Estimated by a model fitted to DFT

m-ZrO2, first-neighbour pair formed by substitutional Mn on the Zr site and B at a site normally held by Zr by surrogate HSE06 (remark: shallow levels aren't counted) -> thermodynamic charge transition level (+1/0) from the valence band 0.93 eV
wurtzite AlN [P63mc], Fe substituting for Al next to Nb at an Al site by ML-HSE06 (remark: shallow levels aren't counted) -> +1/0 ionization level above the VBM 3.31 eV
monoclinic HfO2 [P21/c], K at an interstitial site with one N atom in place of a host O atom as its nearest neighbour by ML-estimated HSE06 (remark: shallow levels aren't counted) -> +5/+3 thermodynamic level (from VBM) 1.19 eV
wurtzite GaN, Sn in place of one Ga atom beside Li substituting for Ga by estimated HSE06 (remark: shallow levels aren't counted) -> position of the 0/-1 level above the VBM 0.79 eV
c-Si, Al_Si-V_Si pair by estimated HSE06 (remark: shallow levels aren't counted) -> ε(-1/-2) − E_V 1.08 eV
α-Al2O3, nearest-neighbor pair of a Cr atom at an interstitial site and Se at an O site by ML-estimated HSE06 (remark: shallow levels aren't counted) -> +3/+2 ionization level above the VBM 1.64 eV
α-quartz SiO2, complex of germanium in place of one silicon atom and an I_O substitution by estimated HSE06 (remark: shallow levels aren't counted) -> +1/0 thermodynamic level (from VBM) 5.1 eV
4H-SiC, nearest-neighbor pair of a P_Si substitution and substitutional N on the Si sublattice by ML-HSE06 (remark: shallow levels aren't counted) -> position of the +2/+1 level above the VBM 1.31 eV